## Ni2IrPt2 [C2/m]
ML-r²SCAN+rVV10 results
E_form: -0.04 eV per atom